Calculated results with some random noise added

According to approximate DFT-HSE06, a nearest-neighbor C_O–Zr_Hf pair in monoclinic hafnium(IV) oxide [#14] has a binding energy (energy released on pairing) for C_O^• + Zr_Hf^× ⇌ (C_O-Zr_Hf)^• of 0.51 eV. According to approximate DFT-HSE06, a nearest-neighbor F_i–F_i pair in wurtzite gallium mononitride [#186] (remark: the host may rearrange around F_i–F_i(0); F_i can rearrange into a lower defect) has a binding energy (energy released on pairing) for neutral defects of 2.36 eV. According to approximate DFT-HSE06, a nearest-neighbor Nb_Sn–Zn_Sn pair in tetragonal rutile tin(IV) oxide has a binding energy (energy released on pairing) for Nb_Sn^• + Zn_Sn′ ⇌ (Nb_Sn-Zn_Sn)^× of 1.29 eV. According to approximate DFT-HSE06, a nearest-neighbor Be_Al–Sc_Al pair in wurtzite aluminium nitride [#186] has a (0/1+) level relative to the valence band maximum of -0.17 eV. At the approximate DFT-HSE06 level, a nearest-neighbor Ta_Hf–V_Zr pair in ordered Hf0.5Zr0.5O2 [#7] (ordered alloy phase) (remark: Ta_Hf–v_Zr can rearrange into a lower defect; v_Zr can rearrange into a lower defect) shows a binding energy (energy released on pairing) for Ta_Hf^• + V_Zr′′ ⇌ (Ta_Hf-V_Zr)′ of 0.89 eV. According to approximate DFT-HSE06, a nearest-neighbor Hf_Si–V_N pair in β-trisilicon tetranitride has a (3-/2-) level's depth below the conduction band minimum of 0.79 eV. According to approximate DFT-HSE06, a nearest-neighbor S_O–Si_Ga pair in monoclinic gallium sesquioxide has a (1+/3+) level relative to the valence band maximum of 0.7 eV. At the approximate DFT-HSE06 level, a nearest-neighbor V_O–H_i pair in alpha-quartz germanium(IV) oxide shows a binding energy (energy released on pairing) for V_O^× + H_i^• ⇌ (V_O-H_i)^• of 0.07 eV. At the approximate DFT-r2SCAN level, N migration by the vacancy mechanism in AlAs [F-43m] (zinc-blende, on As's site, paired with a vacancy of As, charge -1) shows a barrier to long-range migration in three dimensions of 2.84 eV. According to approximate DFT-HSE06, a nearest-neighbor Be_B–Si_B pair in cubic boron monoarsenide has a binding energy (energy released on pairing) for Fermi level in the middle of the gap of 0.46 eV. At the approximate DFT-HSE06 level, a nearest-neighbor Li_Zn–V_In pair in indium gallium zinc oxide (InGaZnO4) [#10] (ordered alloy phase) (remark: Li_Zn–v_In(-4) may not be converged; Li_Zn–v_In can rearrange into a lower defect) shows a binding energy (energy released on pairing) for Fermi level at the conduction band minimum of -1.13 eV. At the approximate DFT-HSE06 level, a nearest-neighbor Si_B–H_i pair in h-boron nitride shows a binding energy (energy released on pairing) for Si_B^• + H_i′ ⇌ (Si_B-H_i)^× of 2.9 eV. According to approximate DFT-HSE06, K migration by the interstitial mechanism in TiO2 [P42/mnm] (rutile, charge +1) has an Em along [0 0 1] of 1.31 eV. At the approximate DFT-r2SCAN level, La_i migration in corundum aluminum(III) oxide [#167] (+3 charge state) (remark: r2SCAN's barrier changed by -0.49 eV from the smaller supercell to the larger, so it may not be converged in the cell's size; In r2SCAN a form with the displaced host atom further from the guest, or the host further rearranged, lies up to 0.6 eV below the lowest compact form) shows a barrier to long-range migration in three dimensions of 4.45 eV. At the approximate DFT-r2SCAN level, Ag migration by the interstitial mechanism in ZnO [P63mc] (wurtzite, charge +1) shows a barrier to migration along the (0 0 1) plane of 0.43 eV. At the approximate DFT-r2SCAN level, Cu_i migration in fluorite-type calcium difluoride [#225] (+2 charge state, unpaired electrons: 1) shows a barrier to long-range migration in three dimensions of 1.38 eV. According to approximate DFT-HSE06, a nearest-neighbor H_i–H_i pair in alpha-tin(II) oxide has a (0/2+) level relative to the valence band maximum of 0.5 eV. At the approximate DFT-HSE06 level, a nearest-neighbor Al_Zr–Ca_Zr pair in m-zirconium(IV) oxide (remark: the host may rearrange around Al_Zr–Ca_Zr(0); the host may rearrange around Al_Zr–Ca_Zr(-1)) shows a (1-/0) level relative to the valence band maximum of 1.24 eV. According to approximate DFT-r2SCAN, Sb migration by the interstitial mechanism in MgO [Fm-3m] (rock-salt, charge +5) (remark: 1 of the search's elastic bands or relaxations gave no result, which could hide a lower path; In r2SCAN another form that isn't compact lies up to 0.5 eV below the one that the barrier counts from) has a barrier to long-range migration in three dimensions of 3.58 eV. At the approximate DFT-r2SCAN level, B_i migration in rhombohedral lithium metatantalate [#161] (+3 charge state) shows an Em along [1 2 -1] of 0.54 eV. At the approximate DFT-HSE06 level, Ga on As's site next to a vacancy of As in zinc-blende GaAs [F-43m] (remark: Ga_As–v_As can rearrange into a lower defect; v_As can rearrange into a lower defect) shows a binding energy (energy released on pairing) for Ga_As′′ + V_As^• ⇌ (Ga_As-V_As)′ of 0.92 eV. According to approximate DFT-r2SCAN, migration of the Au_Ti–V_Ti pair in C54 titanium disilicide [#70] has an Em along [0 1 1] of 4.39 eV. According to approximate DFT-HSE06, a nearest-neighbor H_i–O_i pair in hexagonal lanthanum sesquioxide has a binding energy (energy released on pairing) for neutral defects of 2.47 eV. At the approximate DFT-HSE06 level, a nearest-neighbor Sn_C–Sn_C pair in cubic diamond (carbon) (remark: Sn_C–Sn_C(+1) may not be converged) shows a binding energy (energy released on pairing) for Sn_C^× + Sn_C^× + h⁺ ⇌ (Sn_C-Sn_C)^• of -2.3 eV.